Estimates for ideal, clean interfaces

* orthorhombic PtGe2 (110) on hexagonal Zr5Al3C (0001): ML-r2SCAN+rVV10 interfacial work of separation 3.25 J/m2